# Approximate values from a learned model (not simulated directly)

cubic ScAuSn(110)/monoclinic tellurium dioxide (100) heterojunction by ML-r2SCAN+rVV10 with HSE06 band edges -> valence band offset (film relative to the substrate) 2.6 eV
P4/nmm SnO(001) on P-3m1 SrMg2N2(10-11) by ML-r2SCAN+rVV10 with HSE06 band edges -> valence band offset (film relative to the substrate) 0.0 eV
cubic holmium oxide (110)/rhombohedral silver thioarsenite (11-20) heterojunction by ML-r2SCAN+rVV10 with HSE06 band edges (remark: 4f levels left out) -> valence band offset (film relative to the substrate) -2.2 eV
P3221 SiO2(01-11) on P-3m1 BaMg2Sb2(0001), fit 2 by ML-r2SCAN+rVV10 with HSE06 band edges -> valence band offset (film relative to the substrate) -4.6 eV
orthorhombic OsAs<sub>2</sub>(001)/rhombohedral barium hexafluorostannate (01-12) heterojunction by ML-r2SCAN+rVV10 with HSE06 band edges -> valence band offset (film relative to the substrate) 6.1 eV
tetragonal Cu<sub>2</sub>HgSiTe<sub>4</sub>(110)/cubic SiC<sub>2</sub>N<sub>4</sub>(100) heterojunction, coincidence cell 2 by ML-r2SCAN+rVV10 with HSE06 band edges -> valence band offset (film relative to the substrate) 2.2 eV
tetragonal Ga<sub>2</sub>AsP(112) [zincblende (110)]/monoclinic zinc pyrovanadate (021) heterojunction by ML-r2SCAN+rVV10 with HSE06 band edges -> valence band offset (film relative to the substrate) 2.7 eV
tetragonal lithium cyanamide (101)/zirconia(100) (P4<sub>2</sub>/mnm) heterojunction by ML-r2SCAN+rVV10 with HSE06 band edges -> valence band offset (film relative to the substrate) 1.8 eV
cubic indium arsenide (110)/monoclinic Gd<sub>3</sub>BiO<sub>3</sub>(20-1) heterojunction by ML-r2SCAN+rVV10 with HSE06 band edges (remark: 4f levels left out) -> valence band offset (film relative to the substrate) -1.2 eV
Pnma SrHfO3(010) on Fd-3m Si(100) by ML-r2SCAN+rVV10 with HSE06 band edges -> valence band offset (film relative to the substrate) -3.6 eV
R-3m MgAl2Se4(0001) on F-43m GaAs(100) by ML-r2SCAN+rVV10 with HSE06 band edges -> valence band offset (film relative to the substrate) -1.4 eV
indium monoselenide (0001) (P6<sub>3</sub>/mmc)/NiGeAs<sub>2</sub>(110) (I-42d) heterojunction by ML-r2SCAN+rVV10 with HSE06 band edges -> valence band offset (film relative to the substrate) -0.5 eV
orthorhombic yttrium orthoaluminate (100)/hexagonal boron nitride (0001) heterojunction, coincidence cell 2 by ML-r2SCAN+rVV10 with HSE06 band edges -> valence band offset (film relative to the substrate) -1.1 eV
tetragonal strontium peroxide (001)/cubic calcium fluoride (111) heterojunction, coincidence cell 3 by ML-r2SCAN+rVV10 with HSE06 band edges -> valence band offset (film relative to the substrate) 3.7 eV
tetragonal CsAgO(110)/orthorhombic lanthanum rhodate (001) heterojunction by ML-r2SCAN+rVV10 with HSE06 band edges -> valence band offset (film relative to the substrate) -0.9 eV
F-43m ZnTe(110) on C2/m Zn2V2O7(110) by ML-r2SCAN+rVV10 with HSE06 band edges -> valence band offset (film relative to the substrate) 2.8 eV
indium monoselenide (0001) (P6<sub>3</sub>/mmc)/trigonal SrMg<sub>2</sub>Bi<sub>2</sub>(0001) heterojunction by ML-r2SCAN+rVV10 with HSE06 band edges -> valence band offset (film relative to the substrate) -1.9 eV
rhombohedral NaInS<sub>2</sub>(10-14)/rhombohedral Sb<sub>2</sub>Te<sub>2</sub>Se(0001) heterojunction by ML-r2SCAN+rVV10 with HSE06 band edges -> valence band offset (film relative to the substrate) -1.2 eV
Pnma GeSe(100) on Pnma BaCu2Se2(001) by ML-r2SCAN+rVV10 with HSE06 band edges -> valence band offset (film relative to the substrate) -0.2 eV
Fm-3m Xe(100) on Pa-3 PtP2(100) by ML-r2SCAN+rVV10 with HSE06 band edges -> valence band offset (film relative to the substrate) -2.3 eV
tetragonal Cu<sub>2</sub>ZnSiTe<sub>4</sub>(001)/tetragonal AlGaAs<sub>2</sub>(001) [zincblende (100)] heterojunction by ML-r2SCAN+rVV10 with HSE06 band edges -> valence band offset (film relative to the substrate) -0.2 eV
rhombohedral antimony telluride (0001)/cubic potassium magnesium fluoride (100) heterojunction by ML-r2SCAN+rVV10 with HSE06 band edges -> valence band offset (film relative to the substrate) 4.4 eV
cubic hafnium oxide (111)/tetragonal rubidium azide (112) heterojunction by ML-r2SCAN+rVV10 with HSE06 band edges -> valence band offset (film relative to the substrate) -0.5 eV
trigonal beryllium fluoride (10-11)/tetragonal silver aluminum telluride (101) heterojunction by ML-r2SCAN+rVV10 with HSE06 band edges -> valence band offset (film relative to the substrate) -6.7 eV
cubic potassium bromide (110)/rhombohedral aluminum fluoride (10-14) heterojunction by ML-r2SCAN+rVV10 with HSE06 band edges -> valence band offset (film relative to the substrate) 4.8 eV
rhombohedral magnesium titanate (10-14)/tetragonal Si<sub>3</sub>Ge(112) [diamond structure (110)] heterojunction by ML-r2SCAN+rVV10 with HSE06 band edges -> valence band offset (film relative to the substrate) -4.3 eV
triclinic CaGe<sub>2</sub>O<sub>5</sub>(100)/cubic zinc telluride (110) heterojunction by ML-r2SCAN+rVV10 with HSE06 band edges -> valence band offset (film relative to the substrate) -3.5 eV
tetragonal zirconia(101)/cubic aluminum arsenide (110) heterojunction by ML-r2SCAN+rVV10 with HSE06 band edges -> valence band offset (film relative to the substrate) -3.5 eV
orthorhombic Ca<sub>3</sub>AsN(001)/tetragonal tin dioxide (110) heterojunction, coincidence cell 2 by ML-r2SCAN+rVV10 with HSE06 band edges -> valence band offset (film relative to the substrate) 3.4 eV
cubic silver chloride (110)/hexagonal tungsten diselenide (0001) heterojunction by ML-r2SCAN+rVV10 with HSE06 band edges -> valence band offset (film relative to the substrate) -1.0 eV
orthorhombic SrCaSi(001)/monoclinic bismuth vanadate (010) heterojunction by ML-r2SCAN+rVV10 with HSE06 band edges -> valence band offset (film relative to the substrate) 2.6 eV
rhombohedral RbLaS2(10-14) on top of zinc-blende ZnTe(110) by ML-r2SCAN+rVV10 with HSE06 band edges -> valence band offset (film relative to the substrate) -1.2 eV